Estimated by a model fitted to DFT

compound; system; theory; result
tetragonal SnO; Na on Sn's site next to P on O's site; ML-HSE06; binding energy of the complex formed via Na_Sn(-1) + P_O(-1) + 3 h⁺ → Na_Sn–P_O(+1) 0.88 eV
sinoite (Si2N2O); complex of C in place of one Si atom and Cl on the N site; ML-HSE06; binding energy (positive if they attract) (Fermi level at the valence band's top) 1.18 eV